Output of a DFT surrogate for real and hypothetical materials (not calculations).

At the ML-r²SCAN on a learned potential's paths level, vacancy-mediated Hf self-diffusion in HfTiMn2 in P4/mmm, no. 123 (path: the easiest) shows a diffusion barrier of 0.9 eV.
According to ML-r²SCAN+rVV10 on a learned potential's paths, vacancy-mediated B self-diffusion in BaGe(BO3)2 in R-3c, no. 167 (ion charge: 2, path: the easiest) has a diffusion barrier of 1.6 eV.
According to ML-r²SCAN on a learned potential's paths, migration of the Ti interstitial in Ti2Zn in I4/mmm, no. 139 (path: the easiest) has a diffusion barrier of 0.1 eV.
According to ML-HSE06 on a learned potential's paths, vacancy-mediated F self-diffusion in K2Ni3F8 in R-3m, no. 166 (ion charge: 1, path: the easiest) has a diffusion barrier of 0.5 eV.
At the ML-r²SCAN on a learned potential's paths level, vacancy-mediated Ge self-diffusion in MgFeGeO4 in Pnma, no. 62 (ion charge: 2, path: the easiest) shows a diffusion barrier of 1.3 eV.
According to ML-r²SCAN on a learned potential's paths, Na migration by the interstitial mechanism in Na2Ho2Bi2TeO10 in P21/c (charge: 1, path: the easiest) has a diffusion barrier of 0.3 eV.
According to ML-r²SCAN on a learned potential's paths, vacancy-mediated O self-diffusion in SrSnO2 in Pmmn, no. 59 (ion charge: -2, path: the easiest) has a diffusion barrier of 0.7 eV.
At the ML-HSE06 on a learned potential's paths level, vacancy-mediated S self-diffusion in Ba2CoNbS6 in C2/m, no. 12 (ion charge: -2, path: the easiest) shows a diffusion barrier of 0.7 eV.
According to ML-HSE06 on a learned potential's paths, vacancy-mediated Zr self-diffusion in BaCaZr2O6 in Ccc2, no. 37 (ion charge: 2, path: the easiest) has a diffusion barrier of 2.8 eV.
According to ML-r²SCAN on a learned potential's paths, vacancy-mediated S self-diffusion in Sn6S in P-31c, no. 163 (path: the easiest) has a diffusion barrier of 1.6 eV.
According to ML-r²SCAN+rVV10 on a learned potential's paths, migration of the In interstitial in indium antimonide in F-43m, no. 216 (ion charge: 3, path: the easiest) has a diffusion barrier of 0.6 eV.
According to ML-HSE06 on a learned potential's paths, vacancy-mediated Zn self-diffusion in wurtzite-derived Zn3MoN4 (ion charge: 2, path: the easiest) has a diffusion barrier of 1.2 eV.
At the ML-HSE06 on a learned potential's paths level, C migration by the vacancy mechanism in Be9C3N2 in Immm (charge: 3, path: the easiest) shows a diffusion barrier of 3.0 eV.
At the ML-r²SCAN+rVV10 on a learned potential's paths level, migration of the Ca interstitial in BaCaS2 in Pmmn, no. 59 (ion charge: 3, path: the easiest) shows a diffusion barrier of 0.9 eV.
At the ML-r²SCAN on a learned potential's paths level, vacancy-mediated Au self-diffusion in Hf9Zr6Nb2Al16Au18 in R-3m, no. 166 (path: the easiest) shows a diffusion barrier of 2.0 eV.
At the ML-r²SCAN on a learned potential's paths level, migration of the In interstitial in Ti6InSn in Pm-3, no. 200 (path: the easiest) shows a diffusion barrier of 0.6 eV.